Estimated by a model fitted to DFT

Calculations on Pm-3m ScPd3(111) on P63/mmc Mg(0001) with ML-predicted r²SCAN+rVV10 yield an interfacial work of separation of 2.63 J/m2.

Calculations on the Pt2B(0001) (P63/mmc)/Sr2Si(100) (Pnma) interface with ML-predicted r²SCAN+rVV10 (remark: this method failed a lab check: work of separation) yield an interfacial work of separation of 1.81 J/m2.

Calculations on the TaS2(0001) (P63/mmc)/ZrO2(210) (Pca21) interface with ML-predicted r²SCAN+rVV10 (remark: this method failed a lab check: work of separation) yield an interfacial work of separation of 0.49 J/m2.

Calculations on the PtAl(110) (P213)/Ni3S2(01-12) (R32) interface with ML-predicted r²SCAN+rVV10 yield an interfacial work of separation of 2.72 J/m2.